Neural-network predictions for possibly hypothetical materials (not first-principles results):

When Cu6AlTaK4Te8 (space group P1) is calculated with ML-r2SCAN+rVV10 (remark: without LO-TO splitting), the ω_max(Γ) is 305 cm-1.

When K2Ba(SeO4)2·2H2O (space group P-1) is calculated with ML-r2SCAN (remark: without LO-TO splitting), the ω_max(Γ) is 3576 cm-1.

We ran ML-HSE06 on CdLa2SiTe2S2 (space group C2) (remark: without LO-TO splitting) and found that its ω_max(Γ) is 441 cm-1.

We ran ML-r2SCAN on Al2IrO6 (space group P42/mnm) (remark: without LO-TO splitting) and found that its ω_max(Γ) is 825 cm-1.

When Ag2WS4 (space group I-42m) is calculated with ML-r2SCAN+rVV10 (remark: without LO-TO splitting), the ω_max(Γ) is 440 cm-1.

When Cu5O10V2 (space group P-1) is calculated with ML-r2SCAN (remark: without LO-TO splitting), the ω_max(Γ) is 922 cm-1.

When ZnNaSi4Se8 (space group F-43m) is calculated with ML-r2SCAN (remark: without LO-TO splitting), the ω_max(Γ) is 410 cm-1.

When RhCS4 (space group P-1) is calculated with ML-r2SCAN+rVV10 (remark: without LO-TO splitting), the ω_max(Γ) is 1120 cm-1.